Properties predicted by machine learning for materials that may not exist (not calculations).

When NaYS₂ [I4₁/amd, No. 141] is calculated with ML-HSE06 with spin-orbit coupling, the estimated band gap E_g is 3.1 eV.
We ran ML-GW (G0W0 from r2SCAN) on MgSiS3 [Pbam] and found that its estimated band gap E_g is 4.6 eV.
We ran ML-G0W0 with spin-orbit coupling on Ba3Na6Ga8Si6O30 [Cm] and found that its estimated band gap E_g is 6.7 eV.
We ran ML-HSE06 on Pu₈Zn₄Co₃N₉ [R3̄m, No. 166] and found that its estimated band gap E_g is 0.0 eV.